ML-HSE gives Pa2FeO6 in C2/m an estimated bandgap of 2.69 eV.

ML-r²SCAN+rVV10 with HSE06 band edges gives Mo (110)/Be2C (111) (remark: this method failed a lab check) an electron barrier height of 1.10 eV.

ML-r²SCAN gives Fe2Mn2Sc6MgHf in Cm an estimated bandgap of 0.00 eV.

ML-r²SCAN with HSE06 band edges predicts that CdSe (000-1) with an Y2C overlayer (remark: this method failed a lab check) has an electron barrier height of -0.29 eV.